Calculated results with some random noise added

Q: What does approximate HSE06 give for the (N(O) + Sn(Hf)) complex in monoclinic HfO2 in #14?
A: The charge-state transition level (+1/−1) referenced to the VBM is 1.71 eV.